Zn11In3Se4O3F17 (Pmn21, no. 31) | ML-r2SCAN+rVV10 | hole mass: 2.26 m_e
Cs4YSc3S8 (P21/c) | ML-r2SCAN+rVV10 | hole mass: 1.13 m_e
ordered Cs0.5Rb1.5FrI3 (Amm2, no. 38) | ML-r2SCAN+rVV10 | hole mass: 3.10 m_e
Cs2LiGaP2 (Ibam) | ML-r2SCAN+rVV10 | hole mass: 1.10 m_e
CaCoO3 (P-1) | ML-r2SCAN+U | hole mass: 5.0 m_e
LiHC2O2 (P-1, no. 2) | ML-r2SCAN | hole mass: 6.1 m_e
Sr2HfSnO6 (Fm-3m, no. 225) | an ML model of a calculation of effective masses (r2SCAN on HSE06's structure, without spin-orbit coupling) | mean hole mass: 1.95 mₑ
Ni2TiSi2O8 (P21/c, no. 14) | ML-r2SCAN+U | hole mass: 7.3 m_e